Estimates, from a fitted model

# ML-estimated static dielectric constant; ML-estimated compression modulus [GPa]
BaLaAlO4 | 18.9, 111
CaRu0.1Pt0.9O3 | 13.2, 170
Zn2MgSi2O7 | 7.3, 115
SrAu2F8 | 4.42, 20.9
EuTiNbO6 | 33.8, 160
PbTi0.33Ge0.67O3 | 106, 69
ZrNiF6 | 5.8, 12.8
Pr2Be2SiO7 melilite | 11.9, 155
YPO3 (Pnma, #62) | 10.3, 104
NaNbZnO4 | 13.0, 97
Na3HoBr6 | 6.8, 16.3
Sr(BrO3)2 | 6.9, 31.9
MnTlInCl6 | 9.4, 21.1
BiPTe2O8 | 20.8, 52
ZnSb2Pb5O11 | 36.5, 77
LiZnAsO4 | 6.6, 65